Estimates from a network trained on simulations for materials that may not exist (not simulated directly):

Within ML-r2SCAN, Cu2HgCd in P4/mmm is found to have a rigidity modulus of 25 GPa.
Within ML-r2SCAN, MgTiBiPd₂Pt in P1, no. 1 is found to have a rigidity modulus of 37 GPa.
Ba₂PdGa₃Al₄ in P4̄m2, no. 115 was studied in ML-r2SCAN, where its rigidity modulus equals 33 GPa.
Within ML-r2SCAN, ScAlGaAgAs in I4/mmm, no. 139 is found to have a rigidity modulus of 39 GPa.
ScCo₂RhMg₂ in R3m, no. 160 was studied in ML-r2SCAN, where its rigidity modulus equals 46 GPa.
Ca₃Cu₂Sn₄ in C2/m, no. 12 was studied in ML-r2SCAN, where its rigidity modulus equals 28 GPa.
Within ML-r2SCAN, Sr₂₉La₂O₃₂ in Cmmm, no. 65 is found to have a rigidity modulus of 56 GPa.
Hf₁₀Nb₆C₁₅ in Im3̄m, no. 229 was studied in ML-PBEsol, where its rigidity modulus equals 193 GPa.
Ti₆WGe in P4/nbm, no. 125 was studied in ML-r2SCAN, where its rigidity modulus equals 47 GPa.
Within ML-r2SCAN+U, CaSi₂(PO₄)₂ in C2/c, no. 15 is found to have a rigidity modulus of 25 GPa.
Within ML-r2SCAN+rVV10, Y₃GaS₆ in Cmc2₁, no. 36 is found to have a rigidity modulus of 34 GPa.
Ge5Se7 in I41/a was studied in ML-r2SCAN+rVV10, where its rigidity modulus equals 12 GPa.
Within ML-r2SCAN, Sc₄Sn₃Sb₂Se₁₂ in R3̄, no. 148 is found to have a rigidity modulus of 19 GPa.
Within ML-r2SCAN+rVV10, Hf₅FBi₃ in P4/mmm, no. 123 is found to have a rigidity modulus of 25 GPa.
Within ML-r2SCAN, Co3Ag4SbTe in P1 is found to have a rigidity modulus of 24 GPa.
Within ML-PBEsol, infinite-layer NdNiO₂ is found to have a rigidity modulus of 83 GPa.